# Values estimated by a neural network for possibly hypothetical materials

1. Fe1 Na3 O6 Pd2 (space group No. 2): ML-HSE06, on the structure from r2SCAN+U high-frequency dielectric constant ε∞ 5.17